Surrogate-model predictions

Task: estimate the ML-r2SCAN+rVV10 result for Fd-3m Fe3O4(111) on P63/mmc Ti3Al(0001).
Answer: work of interfacial separation 3.56 J m-2

Q: What does ML-r2SCAN+rVV10 give for cubic Ir(100) deposited on hexagonal YB2(10-11)?
A: The work of interfacial separation is 4.45 J m-2.

Task: estimate the ML-r2SCAN+rVV10 result for hexagonal Na3As(0001) deposited on cubic InAs(100).
Answer: work of interfacial separation 1 J m-2

Q: What does ML-r2SCAN+rVV10 give for Pm-3n Mo3Ga(110) on P4/mbm Hf3Si2(110)?
A: The work of interfacial separation is 5.08 J m-2.

Task: estimate the ML-r2SCAN+rVV10 result for cubic PbS(100) deposited on orthorhombic In4Se3(010).
Answer: work of interfacial separation 0.26 J m-2

Q: What does ML-r2SCAN+rVV10 give for fcc Pt(110) deposited on cubic SrS(100) (remark: this method failed a lab check: work of separation)?
A: The work of interfacial separation is 1.66 J m-2.

Q: What does ML-r2SCAN+rVV10 give for cubic ZrN(100) deposited on orthorhombic K2S3(010) (remark: this method failed a lab check: work of separation)?
A: The work of interfacial separation is 1.68 J m-2.

Q: What does ML-r2SCAN+rVV10 give for cubic NaCl(110) deposited on palmierite-type Ba3V2O8(01-12)?
A: The work of interfacial separation is 0.87 J m-2.

Task: estimate the ML-r2SCAN+rVV10 result for tetragonal SrGa4(101) deposited on cubic TiW(100) [bcc (100)].
Answer: work of interfacial separation 3.28 J m-2

Q: What does ML-r2SCAN+rVV10 give for Cmcm Pd3Te2(110) on P63/mmc WB2(0001)?
A: The work of interfacial separation is 3.85 J m-2.

Q: What does ML-r2SCAN+rVV10 give for P4/nmm CuMnAs(100) on Cmcm ScGe(010)?
A: The work of interfacial separation is 1.93 J m-2.

Task: estimate the ML-r2SCAN+rVV10 result for trigonal TiS2(0001) deposited on cubic SrCl2(111).
Answer: work of interfacial separation 0.22 J m-2

Q: What does ML-r2SCAN+rVV10 give for a Ni(001)/LaPO4(001) (monazite type) stack (remark: this method failed a lab check: a work of adhesion's change between two substrates)?
A: The work of separation (WoS) is 1.14 J m-2.

Q: What does ML-r2SCAN+rVV10 give for orthorhombic LaRh(111) deposited on cubic TaIr3(100)?
A: The work of interfacial separation is 3.77 J m-2.

Q: What does ML-r2SCAN+rVV10 give for perovskite Ti3AlN(111) deposited on trigonal Tm2O2S(0001) (remark: this method failed a lab check: work of separation)?
A: The work of interfacial separation is 2.63 J m-2.

Q: What does ML-r2SCAN+rVV10 give for cubic TbHg(111) deposited on hexagonal AlN(10-10) (remark: this method failed a lab check: work of separation)?
A: The work of interfacial separation is 2.23 J m-2.

Q: What does ML-r2SCAN+rVV10 give for cubic TbHg(100) deposited on C49 ZrSi2(001)?
A: The work of interfacial separation is 2.84 J m-2.

Task: estimate the ML-r2SCAN+rVV10 result for R3m CsGeI3(11-20) on I-42d CdSnP2(110).
Answer: work of interfacial separation 0.36 J m-2

Task: estimate the ML-r2SCAN+rVV10 result for tetragonal WB(001) deposited on α-MoGe2(001).
Answer: work of interfacial separation 3.43 J m-2

Q: What does ML-r2SCAN+rVV10 give for an AgMg(110)/Li2CO3(001) (zabuyelite type) stack (remark: this method failed a lab check: a work of adhesion's change between two substrates)?
A: The work of separation (WoS) is 0.43 J m-2.

Task: estimate the ML-r2SCAN+rVV10 result for trigonal Ti2O(10-10) deposited on C15 MgCu2(100).
Answer: work of interfacial separation 3.58 J m-2

Task: estimate the ML-r2SCAN+rVV10 result for orthorhombic K2S3(010) deposited on tetragonal WO3(001).
Answer: work of interfacial separation 0.61 J m-2

Task: estimate the ML-r2SCAN+rVV10 result for hexagonal HfB2(11-20) deposited on cubic Ge(111) (remark: this method failed a lab check: work of separation).
Answer: work of interfacial separation 2.81 J m-2

Q: What does ML-r2SCAN+rVV10 give for rock-salt HgPo(100) deposited on cubic BP(100) (remark: this method failed a lab check: work of separation)?
A: The work of interfacial separation is 1.94 J m-2.

Q: What does ML-r2SCAN+rVV10 give for Fe(110) on LiTaO3(11−20) (lithium niobate structure) (remark: this method failed a lab check: a work of adhesion's change between two substrates)?
A: The work of separation (WoS) is 1.76 J m-2.

Q: What does ML-r2SCAN+rVV10 give for Fm-3m LaMg3(100) on Fm-3m LaSb(100)?
A: The work of interfacial separation is 1.19 J m-2.

Q: What does ML-r2SCAN+rVV10 give for P42/mnm SnO2(100) on Imm2 SrSi6N8(010)?
A: The work of interfacial separation is 2.43 J m-2.

Q: What does ML-r2SCAN+rVV10 give for orthorhombic ScSi(001) deposited on trirutile Bi2MgO6(100) (remark: this method failed a lab check: work of separation)?
A: The work of interfacial separation is 4.9 J m-2.

Task: estimate the ML-r2SCAN+rVV10 result for L10 MnPt(110) deposited on L12 ThRh3(100).
Answer: work of interfacial separation 4.57 J m-2

Q: What does ML-r2SCAN+rVV10 give for tetragonal BaNb7O9(001) deposited on tetragonal CuAl2(110)?
A: The work of interfacial separation is 1.28 J m-2.

Task: estimate the ML-r2SCAN+rVV10 result for cubic CoSi(110) deposited on cubic NiMnSb(111).
Answer: work of interfacial separation 3.31 J m-2

Q: What does ML-r2SCAN+rVV10 give for orthorhombic BaI2(100) deposited on cubic Cu3TaS4(100)?
A: The work of interfacial separation is 0.48 J m-2.